# Approximate values from a learned model for materials that may not exist

When the InP/Ga$_{0.5}$Al$_{0.5}$As heterojunction, strained to InP (001) is calculated with ML-HSE06 + spin-orbit coupling (remark: this method failed a lab check), the E$_c$(Al$_{0.5}$Ga$_{0.5}$As) - E$_c$(InP) is 0.40 eV.

When In0.5Al0.5As0.5625P0.4375/Hg0.5625Cd0.4375S on InP(001) is calculated with ML-HSE06 + spin-orbit coupling (remark: this method failed a lab check), the E$_c$(Hg$_{0.5625}$Cd$_{0.4375}$S) - E$_c$(In$_{0.5}$Al$_{0.5}$As$_{0.5625}$P$_{0.4375}$) is -1.18 eV.

When TaAu$_3$Se$_4$ (P-43m, No. 215) is calculated with ML-r²SCAN, the modulus of rigidity is 14.2 GPa.

We ran ML-r²SCAN on the (11-20) Ra$_3$ZnO$_4$ surface (R-3c, No. 167) (from the bulk band edges) and found that its IP is 2.77 eV.

We ran ML-r²SCAN on Ca3Ta3WN8 (R-3m) and found that its estimated energy gap is 0.00 eV.

When NaF(100) deposited on AgCl(100) is calculated with ML-r²SCAN+rVV10 (remark: this method failed a lab check), the W$_{sep}$ is 0.38 J m⁻².

When a-Nb$_2$O$_5$–Sc$_2$O$_3$ (81 mol% Nb$_2$O$_5$, 19 mol% Sc$_2$O$_3$) is calculated with ML-r²SCAN+rVV10 (remark: a learned potential made the glass), the energy of formation ΔE$_f$ is -3.01 eV/atom.

We ran ML-r²SCAN+rVV10 on Ni11Ge3S2 (I4/mmm) and found that its E$_{form}$ is -0.30 eV/atom.

When Bi$_2$As$_2$SO$_7$ (I4$_1$/a, No. 88) is calculated with ML-r²SCAN, the r2SCAN electronic dielectric constant is 4.90.

We ran ML-r²SCAN+rVV10 on two-layer InS (remark: this method failed a lab check) and found that its work of separation W$_{sep}$ is 0.244 J m⁻².

When RuO2 on ZnO(0001) is calculated with ML-r²SCAN with HSE06 band edges (remark: this method failed a lab check), the n-type barrier height is 0.99 eV.

We ran ML-r²SCAN on a (0 0 1)-oriented surface of USc<sub>2</sub>K<sub>2</sub>Se<sub>6</sub> (C2/m, #12) (from the bulk band edges) and found that its IP is 2.09 eV.

We ran ML-HSE06 on a-Ga$_{11}$Ge$_{24}$Sb$_{13}$Se$_{52}$ (at.%) (remark: a learned potential made the glass) and found that its estimated gap without tail states is 1.88 eV.

We ran ML-r²SCAN+rVV10 on a-GeO$_2$–ZnO–SnO$_2$ (45 mol% GeO$_2$, 34 mol% ZnO, 21 mol% SnO$_2$) (remark: a learned potential made the glass) and found that its energy of formation ΔE$_f$ is -1.69 eV/atom.

We ran ML-r²SCAN+U on MoO<sub>6</sub>U (P1) (remark: without LO-TO splitting) and found that its highest phonon wavenumber at q = 0 (without LO–TO splitting) is 988 cm⁻¹.

When C20H34N6InO4 (P-1) is calculated with ML-r²SCAN+rVV10, the bulk modulus B is 13.5 GPa.

We ran ML-r²SCAN on NaMgBi (Pbca) and found that its static dielectric constant κ is 18.6.

When amorphous Ta$_{0.8}$Ga$_{0.2}$O$_{2.3}$/4H-SiC is calculated with ML-r²SCAN with hybrid band edges (remark: a learned potential made the glass; this method failed a lab check), the E$_c$(Ta$_{0.8}$Ga$_{0.2}$O$_{2.3}$) - E$_c$(4H-SiC) is 0.42 eV.

When Nb in Ti at 550 K is calculated with ML-r²SCAN, the Gibbs energy of GB segregation is -0.26 eV.

We ran ML-r²SCAN with HSE06's shift on amorphous Mo74Al26 oxide (remark: a learned potential made the glass; this method failed a lab check) and found that its estimated Tauc optical gap is 4.07 eV.

When β-Al1.25In0.25Ga0.5O3/β-Al0.75In0.25GaO3 on β-Al0.25Ga1.75O3(−201) is calculated with an ML model of a dielectric-dependent hybrid + spin-orbit coupling (remark: this method failed a lab check), the E$_v$(β-Al$_{1.25}$In$_{0.25}$Ga$_{0.5}$O$_3$) - E$_v$(β-Al$_{0.75}$In$_{0.25}$GaO$_3$) is -0.17 eV.

When a-As$_{15}$Se$_{85}$ (at.%) is calculated with ML-r²SCAN+D3 (remark: a learned potential made the glass), the estimated gap without tail states is 1.61 eV.

When the TiTe$_2$(0001)/HfS$_3$(001) interface is calculated with ML-r²SCAN+rVV10 with HSE06 band edges (remark: this method failed a lab check), the n-type barrier height is 0.47 eV.

When interstitial N in Mg2SbN3 (Cmc21) is calculated with ML-HSE06 (remark: further charges may be stable), the trap level E$_t$ − E$_v$ (0/−) is 2.44 eV.